Calculated results with some random noise added

* monoclinic HfO2 in P21/c, complex of Mg at a site normally held by Hf and a single N atom replacing O at nearest-neighbour separation: approximate HSE06 (remark: Mg_Hf–N_O(+3) has rearranged away from the named sites) ε(+3/+2) above the valence band maximum 0.91 eV